Machine-learning estimates, not calculations

Sc substituting for Hf and P occupying one Hf site side by side in monoclinic HfO2 was studied in estimated HSE06, where its binding energy (positive if they attract) (P_Hf(+1) + Sc_Hf(+1) → P_Hf–Sc_Hf(+2)) equals 0.52 eV.

Within estimated HSE06, the interstitial Ta atom with charge +3 in 3C-SiC is found to have a migration barrier of 2.11 eV.